Estimates for ideal, clean interfaces

Cu2ZnSiTe4 (001)/KNbO3 (100) interface by ML-estimated r2SCAN+rVV10 => ideal work of separation (W_sep) 0.6 J/m^2